Li in Al at 850 K by ML-r2SCAN => free energy of grain boundary segregation -0.20 eV
Pt(Sr) alloy at 450 K by ML-r2SCAN => free energy of grain boundary segregation -1.55 eV
Ag(Pb) alloy at 900 K by ML-r2SCAN => free energy of grain boundary segregation -0.27 eV
Ag(Pb) alloy at 450 K by ML-r2SCAN => free energy of grain boundary segregation -0.33 eV
Mo(Ni) alloy at 900 K by ML-r2SCAN => free energy of grain boundary segregation -1.18 eV
Hf in Pt at 600 K by ML-r2SCAN => free energy of grain boundary segregation -0.05 eV
Ni(Sc) alloy at 550 K by ML-r2SCAN => free energy of grain boundary segregation -0.95 eV
Cu(Re) alloy at 450 K by ML-r2SCAN => free energy of grain boundary segregation -0.27 eV
P in Cu at 550 K by ML-r2SCAN => free energy of grain boundary segregation -0.87 eV
Al(W) alloy at 450 K by ML-r2SCAN => free energy of grain boundary segregation -0.36 eV
Cu(H) alloy at 500 K by ML-r2SCAN => free energy of grain boundary segregation -0.22 eV
Pd(B) alloy at 600 K by ML-r2SCAN => free energy of grain boundary segregation -0.33 eV